BaZrH2Cl8 (P-1) | ML-r2SCAN+rVV10 | hole eff. mass: 4.6 m0
LiScTe2 (C2/c) | ML-r2SCAN+rVV10 | hole eff. mass: 0.40 m0
CoCrLiO4 (Imma) | ML-r2SCAN+U | hole eff. mass: 3.02 m0
Al4Mg2O18Ti5 (Cccm) | ML-r2SCAN | hole eff. mass: 4.3 m0
CeK2O9Ti3 (P6_3/m) | ML-r2SCAN | hole eff. mass: 3.6 m0
CdLaGaTe3S (P1) | ML-r2SCAN+rVV10 | hole eff. mass: 0.55 m0
Ge2PdRb2S6 (Immm) | ML-r2SCAN | hole eff. mass: 2.62 m0
Ag2PbS4Si (P2) | ML-r2SCAN | hole eff. mass: 0.72 m0
InLa3Te6 (Pm) | ML-r2SCAN+rVV10 | hole eff. mass: 0.59 m0
GeK2Sb2 (Ibam) | ML-r2SCAN+rVV10 | hole eff. mass: 0.82 m0
Br2CsF7 (P2_1/c) | ML-r2SCAN | hole eff. mass: 17.2 m0
CFLaN2 (P2_1/m) | ML-r2SCAN | hole eff. mass: 1.30 m0